Estimated by a model fitted to DFT

| formula | symmetry | system | method | remark | result |
|---|---|---|---|---|---|
| bixbyite indium oxide | - | defect pair of zinc at the indium position and chlorine at the oxygen position | estimated HSE06 | shallow levels aren't counted | transition level ε(0/+) measured from the VBM 0.39 eV |
| ferroelectric orthorhombic hafnium oxide | - | defect pair of yttrium at the hafnium position and tungsten at the hafnium position | ML-HSE06 | shallow levels aren't counted | transition level ε(4−/2−) measured from the VBM 5.27 eV |
| wurtzite zinc oxide | P6_3mc | defect pair of sodium at the zinc position and cadmium at the zinc position | estimated HSE06 | shallow levels aren't counted | transition level ε(−/0) measured from the VBM 0.88 eV |
| 3C-silicon carbide | F-43m | defect pair of phosphorus at the silicon position and chlorine at the carbon position | estimated HSE06 | shallow levels aren't counted | transition level ε(+/2+) measured from the VBM 2.04 eV |
| sinoite (disilicon dinitride oxide) | - | defect pair of zinc at the silicon position and barium at the silicon position | estimated HSE06 | shallow levels aren't counted | transition level ε(2−/−) measured from the VBM 2.45 eV |
| monoclinic gallium oxide | - | defect pair of lithium at the gallium position and copper at the gallium position | ML-predicted HSE06 | shallow levels aren't counted | transition level ε(2−/−) measured from the VBM 1.9 eV |
| diamond cubic silicon | - | defect pair of copper at an interstitial site and substitutional phosphorus | ML-predicted HSE06 | shallow levels aren't counted | transition level ε(+/2+) measured from the VBM 0.53 eV |
| α-quartz silica | P3_221 | defect pair of fluorine at the oxygen position and barium at the silicon position | ML-HSE06 | shallow levels aren't counted | transition level ε(3−/−) measured from the VBM 7.31 eV |
| sapphire (alumina) | - | defect pair of lithium at an interstitial site and hafnium at the aluminum position | ML-predicted HSE06 | shallow levels aren't counted | transition level ε(+/2+) measured from the VBM 6.08 eV |
| MgO | Fm-3m | Hf on Mg's site next to P on Mg's site | ML-estimated HSE06 | shallow levels aren't counted | transition level ε(3+/5+) measured from the VBM 2.1 eV |
| cubic zinc selenide | - | defect pair of hydrogen at an interstitial site and beryllium at an interstitial site | ML-HSE06 | shallow levels aren't counted | transition level ε(+/3+) measured from the VBM 0.46 eV |
| hafnon (hafnium silicate) | - | defect pair of potassium at an interstitial site and tin at the silicon position | surrogate HSE06 | shallow levels aren't counted | transition level ε(−/+) measured from the VBM 5.11 eV |
| beta-silicon nitride | - | defect pair of tin at the silicon position and lutetium at the silicon position | surrogate HSE06 | shallow levels aren't counted | transition level ε(2−/−) measured from the VBM 5.4 eV |
| A-type lanthanum oxide | - | defect pair of hydrogen at an interstitial site and barium at the lanthanum position | ML-HSE06 | shallow levels aren't counted | transition level ε(2−/0) measured from the VBM 3.47 eV |
| tetragonal strontium titanate | I4/mcm | defect pair of lanthanum at the titanium position and carbon at the oxygen position | ML-predicted HSE06 | shallow levels aren't counted | transition level ε(3+/5+) measured from the VBM 2.03 eV |
| hexagonal germanium dioxide | - | defect pair of a germanium monovacancy and nickel at the germanium position | ML-predicted HSE06 | shallow levels aren't counted | transition level ε(−/0) measured from the VBM 2.59 eV |
| 2H-molybdenum disulfide | - | defect pair of zinc at the molybdenum position and manganese at the molybdenum position | ML-HSE06 | shallow levels aren't counted | transition level ε(−/0) measured from the VBM 0.22 eV |
| C-type scandium oxide | - | defect pair of carbon at an interstitial site and sodium at the scandium position | estimated HSE06 | shallow levels aren't counted | transition level ε(−/0) measured from the VBM 3.47 eV |
| m-zirconia | - | defect pair of silicon at the oxygen position and boron at the zirconium position | ML-HSE06 | shallow levels aren't counted | transition level ε(+/3+) measured from the VBM 3.12 eV |
| zircon (ZrSiO4) | - | defect pair of vanadium at an interstitial site and carbon at the oxygen position | ML-predicted HSE06 | shallow levels aren't counted | transition level ε(0/+) measured from the VBM 4.02 eV |
| cubic yttrium oxide | - | defect pair of an yttrium monovacancy and cadmium at the yttrium position | ML-HSE06 | shallow levels aren't counted | transition level ε(0/+) measured from the VBM 0.94 eV |
| zincblende gallium arsenide | - | defect pair of scandium at the gallium position and lithium at the gallium position | ML-estimated HSE06 | shallow levels aren't counted | transition level ε(−/0) measured from the VBM 0.11 eV |
| C | Fd-3m | Ga on C's site next to S on C's site | ML-estimated HSE06 | shallow levels aren't counted | transition level ε(−/0) measured from the VBM 4.48 eV |
| wurtzite beryllium oxide | - | defect pair of carbon at the oxygen position and barium at the beryllium position | ML-estimated HSE06 | shallow levels aren't counted | transition level ε(+/2+) measured from the VBM 3.06 eV |